Formula, Space group, Case, Method, Remark, Result
CaY₂TiO₆, R3, "Ca-on-Y antisite (Ca_Y), in the growth regime where the defect forms most readily", ML-r2SCAN with HSE06 band edges, further charges may be stable, defect formation energy with E_F halfway between the VBM and CBM -0.32 eV
Im-3m Ta(100) on Cmcm KCuO2(010), -, -, ML-r2SCAN+rVV10 with HSE06 band edges, this method failed a lab check, n-type Schottky barrier height 0.73 eV